Note: every value here is a machine-learned estimate of the named method's result; none was calculated or measured. Some random noise has been added.

Applied to the Ce(111)-on-rock salt-type ZrC(001) interface carrying B impurities at 8.1e14 cm⁻² (remark: this method has passed no lab check, and failed one on pairs that react), ML-predicted r2SCAN+rVV10 gives the interfacial work of separation (both surfaces relaxed, impurity retained by the one that binds it more strongly) as about 2.64 J/m².
For Cr(110) in contact with Ta2C(0001) (anti-CdI2 structure) across an interface containing F at a coverage of 2/3 ML (remark: not checked against measurements), the relaxed separation work at the ML-predicted r2SCAN level of theory is about 1.0 J/m2.
For the Ni(111)/PtCoO2(01-12) (delafossite structure) boundary decorated with S at a coverage of 1/4 ML (remark: not checked against measurements), we find the ML-predicted r2SCAN work of adhesion (energy per area to part the interface into relaxed surfaces, leaving the impurity where the energy is lower) to be 0.69 J/m2.
Going by ML-predicted r2SCAN, the work of separation (relaxed separated slabs minus the joined interface, per unit area, with the impurity on its preferred side) for the Bi(0001)/NiSi(111) (MnP structure) interface after the addition of 5.3 atoms/nm² of Cl (remark: not checked against measurements) should be 0.0 J/m².
The predicted relaxed work of separation (cost per unit area of detaching the film, with the impurity on the more favourable face) for Cu(111) in contact with In2O3(0001) (corundum structure) across an interface containing P at an areal density of 3.8 nm^-2 (remark: not checked against measurements), using ML-predicted r2SCAN, is 1.3 J/m².
The short answer is that the ML-predicted r2SCAN+rVV10 work of separation for the CoAl(110)/γ-LiAlO2-type LiAlO2(100) interface with H at 2/3 monolayer coverage (remark: this method failed a lab check: a work of adhesion's change between two substrates) is 0.6 J/m2.
For Nb(110) deposited over P at 3.7 atoms per nm² on tugarinovite-type MoO2(010) (remark: this method has passed no lab check, and failed one on pairs that react), the ML-predicted r2SCAN+rVV10 relaxed interfacial work of separation is 3.0 J/m².
Using ML-predicted r2SCAN+rVV10, we find that the relaxed separation work for the Cu(111)/B-ended ZrB2(0001) (aluminium diboride structure) interface after the addition of H impurities at 1.6e14 cm⁻² (remark: this method has passed no lab check, and failed one on pairs that react) is 3.76 J/m².
The short answer is that the ML-predicted r2SCAN+rVV10 relaxed separation work (lower of the values for leaving the impurity on the film or on the substrate) for O-ended PtCoO2(0001) (delafossite structure) coated with Tl(0001), with 9.0e14 Zr atoms per square centimetre at the boundary (remark: this method has passed no lab check, and failed one on pairs that react) is 0.6 J/m².
Evaluating the impurity-modified work of separation for the interface between Y(0001) and polar orthorhombic hafnia-type HfO2(210) containing Cl at a coverage of 1.30 ML (remark: not checked against measurements) with ML-predicted r2SCAN gives 1.26 J/m².
The ML-predicted r2SCAN number for the film-substrate work of separation (including relaxation, with the impurity remaining on the surface where it is more stable) of rock salt-type LiF(110) covered first with N at 0.67 monolayer coverage and then with Nb(110) (remark: not checked against measurements) is about 1.3 J/m².
The ML-predicted r2SCAN+rVV10 prediction for the relaxed separation work of the W(110)/matlockite-type LaOBr(001) junction incorporating Zr at a coverage of 0.42 ML (remark: this method failed a lab check: a work of adhesion's change between two substrates) is 0.83 J/m2.
For the work of separation (relaxed separated slabs minus the joined interface, per unit area, with the impurity on its preferred side) of Au(001) in contact with CuAl2-type Ta2B(101) across an interface containing S at 5.4 atoms per nm² (remark: not checked against measurements), ML-predicted r2SCAN yields about 0.9 J/m².
Entry for Cu3Au(111)/Co2Si-type Ni2Si(101) with 2.1e14 B atoms per square centimetre between film and substrate (remark: not checked against measurements): ML-predicted r2SCAN relaxed adhesion energy (work per area to split the interface, minimized over which surface keeps the impurity) = 2.60 J/m².
The table lists the ML-predicted r2SCAN work of adhesion (energy per area to part the interface into relaxed surfaces, leaving the impurity where the energy is lower) for the W(110)/S-ended 211 MAX-type Ti2SC(0001) interface with 10.2 atoms/nm² of Mn (remark: not checked against measurements) as 2.84 J/m2.
In ML-predicted r2SCAN+rVV10, the relaxed work of separation (cost per unit area of detaching the film, with the impurity on the more favourable face) associated with Co(0001) deposited over an amount of O equivalent to 0.39 ML on spinel-type MgGa2O4(001) (remark: this method failed a lab check: a work of adhesion's change between two substrates) is about 0.4 J/m².
The ML-predicted r2SCAN+rVV10 functional places the relaxed separation energy per unit area for the TiN(001)/LaAlO3(11-20) (rhombohedral perovskite structure) stack with 4.9 atoms/nm² of F between the layers (remark: this method failed a lab check: a work of adhesion's change between two substrates) at 1.95 J/m2.
